ML-r2SCANh gives BaCa7Ge16O40 [Cm] an estimated band gap of 4.5 eV.
ML-r2SCAN meta-GGA gives monoclinic AlSi₆ [C2/c] an estimated band gap of 0.0 eV.